{"compound": "monolayer WSSe (Se side down) on Ti2CCl2", "method": "ML-r²SCAN+rVV10", "unrelaxed work of separation W_sep [J m-2]": 0.29}
{"compound": "bcc indium", "system": "dilute Ga impurity", "method": "ML-r2SCAN", "solution energy relative to the elemental solute [eV]": 0.38}
{"compound": "amorphous tantalum-germanium-tellurium (26 at.% Ta, 34 at.% Ge and 40 at.% Te)", "method": "ML-HSE06", "remark": "a learned potential made the glass", "predicted Eg (without band tails) [eV]": 1.77}
{"compound": "CoAl(110) on IrSi(010) (MnP structure)", "method": "ML-r²SCAN+rVV10", "remark": "this method failed a lab check", "W_sep [J m-2]": 3.89}
{"compound": "Fm-3m TiN(100) on F-43m InP(110), fit 2", "method": "ML-r²SCAN+rVV10", "remark": "this method failed a lab check", "W_sep [J m-2]": 0.80}
{"compound": "C₁₀H₁₈N₄O₃", "space_group": "Cmcm, No. 63", "method": "ML-r²SCAN+rVV10, averaged at 300 K", "direction-averaged hole mass [mₑ]": 5.6}
{"compound": "Ag2AuF3", "space_group": "C2/m", "method": "ML-r2SCAN", "predicted E_gap [eV]": 0.33}
{"compound": "ordered Hf₀.₂₅Zr₁.₇₅AlSe₆", "space_group": "Cm, No. 8", "method": "ML-r²SCAN+rVV10", "isotope-pure κph at T = 300 K, averaged over directions (BTE, r2SCAN) [W m⁻¹ K⁻¹]": 3.3}